These calculated values have been blurred a little, so none is exact.

For largely disordered LaRe on an amorphous ZrO₂ substrate, with 7 O/nm² at the interface (remark: a learned potential made the glass), the unrelaxed work of separation at the approximate r2SCAN meta-GGA level of theory is about 3.78 J m-2.
The table lists the approximate r2SCAN+rVV10 unrelaxed work of separation W_sep for monolayer MoSSe (S side down) on TiSe2 as 0.44 J m-2.
Approximate r2SCAN meta-GGA puts the unrelaxed work of separation for crystalline Ti3TaC4 on amorphous HfO2 with 7 O/nm² between them (remark: a learned potential made the glass) at 2.84 J m-2.
With exchange and correlation described by approximate r2SCAN meta-GGA, the unrelaxed work of separation for crystalline WAlC2 on amorphous Al2O3 with 2 O/nm² between them (remark: a learned potential made the glass) is about 3.17 J m-2.
Density functional theory with approximate r2SCAN meta-GGA puts the unrelaxed work of separation for largely disordered BeTa on an amorphous Al₂O₃ substrate, with 7 O/nm² at the interface (remark: a learned potential made the glass) at 3.5 J m-2.
